# Estimates from a network trained on simulations for possibly hypothetical materials (not calculations)

When orthorhombic TaCoB2 in #62 is calculated with ML-PBEsol, the predicted band gap is 0.00 eV.